A Nb interstitial in Li3NbO3 [P21/c] was studied in ML-DFT-HSE06 (remark: further charges may be stable), where its (0/-1) charge transition level above the VBM equals 1.7 eV.
K on Au's site in Au2(SeO3)2(SeO4) [Cmc21] was studied in ML-DFT-HSE06 (remark: further charges may be stable), where its (0/-1) charge transition level above the VBM equals 1.2 eV.
Within ML-DD-RSH-CAM, Fe on the Ba site in BaHfSi3O9 [P-6c2] (remark: further charges may be stable) is found to have a (0/-1) charge transition level above the VBM of 6.3 eV.
Li on Zn's site in MgZnS2 [Pmn21] was studied in ML-DD-RSH-CAM (remark: further charges may be stable), where its (0/-1) charge transition level above the VBM equals 1.0 eV.
Within ML-DFT-HSE06, Cl on the O site in Sn3GeO8 [Immm] (remark: further charges may be stable) is found to have a (0/-1) charge transition level above the VBM of 3.3 eV.
Within ML-DD-RSH-CAM, a vacant Al site in Cs3Ga2AlTe6 [C2/c] (remark: further charges may be stable) is found to have a (0/-1) charge transition level above the VBM of 1.1 eV.
Ge on the P site in Mg2Sn2AsP3 [C2] was studied in ML-DFT-HSE06 (remark: further charges may be stable), where its (0/-1) charge transition level above the VBM equals 0.8 eV.
Li on the Zn site in Zn3O(SO4)2 [P21/m] was studied in ML-DD-RSH-CAM (remark: further charges may be stable), where its (0/-1) charge transition level above the VBM equals 2.4 eV.
Cl on the O site in V2O3(SeO4)2 [C2/c] was studied in ML-r²SCAN with HSE06 band edges (remark: further charges may be stable), where its (0/-1) charge transition level above the VBM equals 3.4 eV.
H in an interstitial position in CrTiO2N [Cc] was studied in ML-DD-RSH-CAM (remark: further charges may be stable), where its (0/-1) charge transition level above the VBM equals 3.1 eV.
A vacant K site in KLi2PS4 [I-42m] was studied in ML-DFT-HSE06 (remark: further charges may be stable), where its (0/-1) charge transition level above the VBM equals 0.4 eV.
P on the Se site in AgBiSe2 [R-3m] was studied in ML-DFT-HSE06 (remark: further charges may be stable), where its (0/-1) charge transition level above the VBM equals 0.0 eV.
Within ML-DFT-HSE06, N on the Se site in Zn4Al2SbAsSe4 [C2] (remark: further charges may be stable) is found to have a (0/-1) charge transition level above the VBM of 0.0 eV.
Within ML-DFT-HSE06, Si on the Sb site in double perovskite Ca2ScSbO6 (remark: further charges may be stable) is found to have a (0/-1) charge transition level above the VBM of 1.2 eV.
Si on V's site in Ba4V2O9 [P63/m] was studied in ML-DD-RSH-CAM (remark: further charges may be stable), where its (0/-1) charge transition level above the VBM equals 2.4 eV.
Within ML-DFT-HSE06, Te on the F site in BaZnGaF7 [P21/c] (remark: further charges may be stable) is found to have a (0/-1) charge transition level above the VBM of 4.3 eV.
Within ML-DFT-HSE06, a vacant As site in GeSb2As2Se7 [Pmn21] (remark: further charges may be stable) is found to have a (0/-1) charge transition level above the VBM of 0.2 eV.
N on the S site in Cu2AlBS4 [I-4] was studied in ML-DFT-HSE06 (remark: further charges may be stable), where its (0/-1) charge transition level above the VBM equals 0.5 eV.
An As-on-Ge antisite in MgGeAs2O8 [I-4m2] was studied in ML-DFT-HSE06 (remark: further charges may be stable), where its (0/-1) charge transition level above the VBM equals 3.5 eV.
Within ML-r²SCAN with HSE06 band edges, Mg on Ga's site in Ga2SiSe [I-42d] (remark: further charges may be stable) is found to have a (0/-1) charge transition level above the VBM of 0.5 eV.
Within ML-r²SCAN+rVV10 with HSE06 band edges, Ni on the Zn site in K2Zn3Se4 [P-4m2] (remark: further charges may be stable) is found to have a (0/-1) charge transition level above the VBM of 1.8 eV.
Al on the Si site in SiO2 [P3121] was studied in ML-r²SCAN with HSE06 band edges (remark: further charges may be stable), where its (0/-1) charge transition level above the VBM equals 2.4 eV.
Within ML-DFT-HSE06, Br on the Se site in Mg2Zn3SeS4 [I-4m2] (remark: further charges may be stable) is found to have a (0/-1) charge transition level above the VBM of 3.5 eV.
Vanadium on the Sn site in Cd2SnGeP4 [I-4] was studied in ML-r²SCAN with HSE06 band edges (remark: further charges may be stable), where its (0/-1) charge transition level above the VBM equals 0.7 eV.